Estimated by a model fitted to DFT

## P2₁3 RuSi(110) with a Pmn2₁ AgCd₂GaS₄(100) overlayer
ML-predicted r2SCAN+rVV10 results
W_sep: 1.42 J/m2

## I4₁/amd ScVO₄(101) with a Pm3̄m ScRh₃(110) overlayer
ML-predicted r2SCAN+rVV10 results
remark: this method failed a lab check: work of separation
W_sep: 1.96 J/m2

## R3̄m Ca₂PI(101̄4) with a R3̄m NaLuS₂(0001) overlayer
ML-predicted r2SCAN+rVV10 results
W_sep: 0.55 J/m2

## Hf(0001)/ZrO₂(100) (polar orthorhombic hafnia structure) interface
ML-predicted r2SCAN+rVV10 results
remark: this method failed a lab check: a work of adhesion's change between two substrates
W_sep: 2.71 J/m2

## Fddd TiSi₂(010) with a Pm3̄m SrTl(111) overlayer
ML-predicted r2SCAN+rVV10 results
W_sep: 1.61 J/m2

## P-6m2 ZrTe(11-20) on P-3m1 AgScSe2(0001)
ML-predicted r2SCAN+rVV10 results
remark: this method failed a lab check: work of separation
W_sep: 1.37 J/m2

## Pm-3m CoGa(110) on P-43m Cu3TaSe4(110)
ML-predicted r2SCAN+rVV10 results
remark: this method failed a lab check: work of separation
W_sep: 1.01 J/m2

## Pa-3 PdSb2(100) on Fm-3m LaP(100)
ML-predicted r2SCAN+rVV10 results
remark: this method failed a lab check: work of separation
W_sep: 0.96 J/m2

## R32 Ni3Se2(01-12) on I-42d ZnSnAs2(110)
ML-predicted r2SCAN+rVV10 results
remark: this method failed a lab check: work of separation
W_sep: 1.26 J/m2

## P6/mmm YCu5(10-10) on P4/nmm SmSF(001)
ML-predicted r2SCAN+rVV10 results
remark: this method failed a lab check: work of separation
W_sep: 1.77 J/m2

## I4/mmm Pa(110) with a P6₃/mmc C(0001) overlayer
ML-predicted r2SCAN+rVV10 results
W_sep: 0.95 J/m2

## P-31c Ti3O(0001) on Pm-3m HoTl(100)
ML-predicted r2SCAN+rVV10 results
W_sep: 3.3 J/m2

## Fm-3m Cu(110) on Fm-3m HgPo(110)
ML-predicted r2SCAN+rVV10 results
W_sep: 2.17 J/m2

## Cmcm SrSn(001) on I4/mcm Co2B(101)
ML-predicted r2SCAN+rVV10 results
W_sep: 2.11 J/m2

## C2 Ni5Ge3(100) on Cmmm Ta5B6(010)
ML-predicted r2SCAN+rVV10 results
W_sep: 5.16 J/m2

## P3̄m1 AgScSe₂(0001) with an Imm2 Cu₂SnTe₃(101) overlayer
ML-predicted r2SCAN+rVV10 results
remark: this method failed a lab check: work of separation
W_sep: 1.01 J/m2

## P6/mmm LaGa₂(101̄2) with a Fm3̄m Co₂FeAl(110) overlayer
ML-predicted r2SCAN+rVV10 results
W_sep: 2.55 J/m2

## Aem2 Ta₃S₂(010) with a Fm3̄m Al(111) overlayer
ML-predicted r2SCAN+rVV10 results
W_sep: 0.5 J/m2

## Cmcm Y3Ge4(001) on P63/mmc Hf(0001)
ML-predicted r2SCAN+rVV10 results
W_sep: 2.99 J/m2

## Pb(111)/TiSi(001) (FeB structure) interface
ML-predicted r2SCAN+rVV10 results
remark: this method has passed no lab check, and failed one on pairs that react
W_sep: 1.41 J/m2

## P4̄m2 AlInP₂(112) [zincblende (110)] with a P31c Ge₃N₄(101̄0) overlayer
ML-predicted r2SCAN+rVV10 results
W_sep: 2.13 J/m2

## Fd3̄m C(110) with a Pnnm Zr₂Se(110) overlayer
ML-predicted r2SCAN+rVV10 results
remark: this method failed a lab check: work of separation
W_sep: 3.99 J/m2

## Cmc2₁ Ca₃Ti₂O₇(110) with a P2₁/c MoO₂(010) overlayer
ML-predicted r2SCAN+rVV10 results
remark: this method failed a lab check: work of separation
W_sep: 0.9 J/m2

## F4̄3m ZnS(110) with a P6₃/mmc Nb₂AlC(0001) overlayer
ML-predicted r2SCAN+rVV10 results
remark: this method failed a lab check: work of separation
W_sep: 2.89 J/m2

## P42/mnm V8N(100) on Im-3 IrAs3(100)
ML-predicted r2SCAN+rVV10 results
remark: this method failed a lab check: work of separation
W_sep: 4.59 J/m2

## I4₁/amd BaCu₂O₂(001) with a P6̄m2 MoP(0001) overlayer
ML-predicted r2SCAN+rVV10 results
remark: this method failed a lab check: work of separation
W_sep: 2.16 J/m2

## P6₃/mmc MoTe₂(0001) with a Pm3̄m YbHg(100) overlayer
ML-predicted r2SCAN+rVV10 results
remark: this method failed a lab check: work of separation
W_sep: 1.24 J/m2

## P63/mmc Mg3BN3(10-10) on F-43m BN(110)
ML-predicted r2SCAN+rVV10 results
W_sep: 1.24 J/m2

## R3̄m KPrS₂(101̄4) with a Fm3̄m Co(100) overlayer
ML-predicted r2SCAN+rVV10 results
remark: this method failed a lab check: work of separation
W_sep: 1.24 J/m2

## Fd3̄m ZnGa₂O₄(110) with a Pnma LaLuO₃(100) overlayer
ML-predicted r2SCAN+rVV10 results
W_sep: 2.52 J/m2

## I4₁/amd Sn(110) with a P6/mmm YCo₅(0001) overlayer
ML-predicted r2SCAN+rVV10 results
W_sep: 2.99 J/m2

## Pnma ZrGe(001) with a P6₃/mcm Hf₅Al₃N(0001) overlayer
ML-predicted r2SCAN+rVV10 results
W_sep: 3.23 J/m2